Estimated by a model fitted to DFT

TbHg (111) [Pm-3m] deposited on TaRu (110) [P4/mmm]; ML-predicted r2SCAN+rVV10; interfacial work of separation: 3.17 J m-2
NbAs (001) [I4_1md] deposited on AgCl (100) [Fm-3m]; ML-predicted r2SCAN+rVV10 (remark: this method failed a lab check: work of separation); interfacial work of separation: 1.96 J m-2
In (101) [I4/mmm] deposited on CuFeO2 (01-12) [R-3m]; ML-predicted r2SCAN+rVV10 (remark: this method failed a lab check: work of separation); interfacial work of separation: 0.81 J m-2
TaB2 (0001) [P6/mmm] deposited on BaPdS2 (110) [Cmcm]; ML-predicted r2SCAN+rVV10 (remark: this method failed a lab check: work of separation); interfacial work of separation: 2.77 J m-2
Xe (110) [Fm-3m] deposited on La2Zr2O7 (110) [Fd-3m]; ML-predicted r2SCAN+rVV10; interfacial work of separation: 0.18 J m-2
Cu3TaS4 (110) [P-43m] deposited on LaFeO3 (100) [Pnma]; ML-predicted r2SCAN+rVV10; interfacial work of separation: 1.12 J m-2
Bi2Se3 (0001) [R-3m] deposited on Sr2NI (0001) [R-3m]; ML-predicted r2SCAN+rVV10; interfacial work of separation: 0.15 J m-2
P6322 Ni3N(0001) on P63/mmc Ta2AlC(0001); ML-predicted r2SCAN+rVV10; interfacial work of separation: 5.77 J m-2
R-3m AgScO2(0001) on R-3m CdCl2(0001); ML-predicted r2SCAN+rVV10; interfacial work of separation: 0.46 J m-2
ThGe (100) [Fm-3m] deposited on SrSi6N8 (100) [Imm2]; ML-predicted r2SCAN+rVV10 (remark: this method failed a lab check: work of separation); interfacial work of separation: 1.86 J m-2
BaSb2O6 (10-12) [P-31m] deposited on NaMgF3 (101) [Pnma]; ML-predicted r2SCAN+rVV10; interfacial work of separation: 0.9 J m-2
MgPd (110) [Pm-3m] deposited on HoNiSb (110) [F-43m]; ML-predicted r2SCAN+rVV10 (remark: this method failed a lab check: work of separation); interfacial work of separation: 2.21 J m-2
Al (100) [Fm-3m] deposited on MgSe2 (100) [Pa-3]; ML-predicted r2SCAN+rVV10 (remark: this method failed a lab check: work of separation); interfacial work of separation: 1.48 J m-2
I41/amd Sn(110) on P63/mmc Ti3Al(0001); ML-predicted r2SCAN+rVV10; interfacial work of separation: 2.59 J m-2
AlN (10−10)/Sc (0001) interface; ML-predicted r2SCAN+rVV10 (remark: this method failed its lab check); interfacial work of separation: 2.8 J m-2
HoMg (100) [Pm-3m] deposited on SrHg (110) [Pm-3m]; ML-predicted r2SCAN+rVV10; interfacial work of separation: 1.63 J m-2
ScAl3 (110) [Pm-3m] deposited on CuAu3 (100) [Pm-3m]; ML-predicted r2SCAN+rVV10; interfacial work of separation: 3.15 J m-2
Co2FeAl (110) [Fm-3m] deposited on LaRu2 (100) [Fd-3m]; ML-predicted r2SCAN+rVV10; interfacial work of separation: 3.52 J m-2
La2Si2O7 (011) [P2_1/c] deposited on BaO2 (001) [I4/mmm]; ML-predicted r2SCAN+rVV10; interfacial work of separation: 0.74 J m-2
SrMoO4 (112)/Re (0001) interface; ML-predicted r2SCAN+rVV10 (remark: this method failed a lab check: a work of adhesion's change between two substrates); interfacial work of separation: 0.83 J m-2
KLaO2 (0001) [R-3m] deposited on MoO3 (100) [Pnma]; ML-predicted r2SCAN+rVV10; interfacial work of separation: 0.56 J m-2
Fd-3m HfMo2(110) on I4/mcm Mo2B(101); ML-predicted r2SCAN+rVV10; interfacial work of separation: 6.01 J m-2
Ta-ended Ta2B (001)/Pd (111) interface; ML-predicted r2SCAN+rVV10 (remark: this method has passed no lab check, and failed one on pairs that react); interfacial work of separation: 5.44 J m-2
V2AlC (0001) [P6_3/mmc] deposited on Ti2O (10-10) [P-3m1]; ML-predicted r2SCAN+rVV10; interfacial work of separation: 5.42 J m-2